Ge8OS3 [Immm]; ML-r2SCAN; estimated VBM–CBM gap 0.0 eV
a-SiO₂/a-HfO₂ heterostructure with a ternary oxide interlayer of 75 cation% Tm and 25 cation% Ho; ML-r2SCAN (remark: a learned potential made the glass; this method failed a lab check; the HfO2 is largely crystalline); threshold-voltage change (ΔV_TH) -0.27 V
Al₆P₄Se₈SiZn₃ [#14]; ML-r²SCANh; ε(0) 8
F₇NiSn [#51]; ML-r²SCAN+rVV10; shear modulus 28 GPa
WSe₂(0001) covered by SrMg₂As₂(0001); ML-r²SCAN+rVV10 with HSE06 band edges; valence-band offset (SrMg₂As₂ minus WSe₂) 0.9 eV
amorphous 61.3Al₂O₃·38.7BaO; ML-r²SCAN+rVV10 (remark: a learned potential made the glass); per-atom formation energy -3.3 eV atom⁻¹
largely disordered AlBa/a-Al₂O₃ gate stack, with 2 interfacial O atoms per nm²; ML-r2SCAN (remark: a learned potential made the glass); unrelaxed work of separation 2.2 J/m2
Pmn21 Cu2HgSiSe4(110) on F-43m GaAs(110), fit 2; ML-r²SCAN+rVV10 (remark: this method failed a lab check); ideal work of separation 0.5 J/m2
junction between KNbO₃ and LaAlO₃ (substrate: CaTiO₃(001)); an ML model of a dielectric-dependent hybrid + SOC (remark: this method failed a lab check); conduction-band offset (LaAlO₃ minus KNbO₃) 2.7 eV
C₁₂Fe₂LiN₁₂Rb₄Sc [#69]; ML-r2SCAN; bulk modulus K 33 GPa
RuSi₂Y [#71]; ML-r2SCAN; shear modulus 74 GPa
As₂HgNa₄ [#166], neutral Hg vacancy (V_Hg), Hg-rich chemical potentials; ML-r²SCAN+rVV10; energy of formation 1.8 eV
Al4SiSe4 [Pa-3]; ML-HSEsol; estimated VBM–CBM gap 2.9 eV
LaCoSeO6 [P312]; ML-r²SCAN+U; enthalpy of formation -1.9 eV atom⁻¹
Hf₃O₂Zr [#6]; ML-r2SCAN; enthalpy of formation -2.0 eV atom⁻¹
film of CoAl(110) on MgO(001); ML-r²SCAN+rVV10 with HSE06 band edges; electron injection barrier 3.9 eV
FeCo(110)/CaIn₂P₂(0001) contact; ML-r²SCAN+rVV10 with HSE06 band edges (remark: this method failed a lab check); electron injection barrier 1.2 eV
amorphous 77ZnO·16GeO₂·7In₂O₃; ML-r²SCAN+rVV10 (remark: a learned potential made the glass); Young's modulus 90 GPa
Cu₂Se₄SiSr [#5], neutral Si vacancy (V_Si), Si-rich chemical potentials; ML-r2SCAN; energy of formation 2.5 eV
Co(0001) contact to single-layer Bi₂Se₃; ML-r²SCAN+rVV10 with HSE06 band edges (remark: this method failed a lab check); electron injection barrier -0.8 eV
amorphous 63TeO₂·13.3Lu₂O₃·15.8TiO₂·7.9Ta₂O₅; ML-r²SCAN+rVV10 (remark: a learned potential made the glass); per-atom formation energy -2.2 eV atom⁻¹
CoSc₂SiSn(010) slab [#12]; ML-r2SCAN; work function Φ 4.1 eV
junction between La₀.₅Bi₀.₅Al₀.₅Sc₀.₅O₃ and LaₓY₁₋ₓLuO₃ (x = 0.5) (substrate: NaSbO₃(001)); an ML model of a dielectric-dependent hybrid + SOC (remark: this method failed a lab check); conduction-band offset (La₀.₅Y₀.₅LuO₃ minus La₀.₅Bi₀.₅Al₀.₅Sc₀.₅O₃) 2.6 eV
NiO₂ [#164], N-on-O substitution (N_O); ML-r²SCAN+rVV10 with HSE06 band edges (remark: further charges may be stable); ε(0/−) − E_v 1.6 eV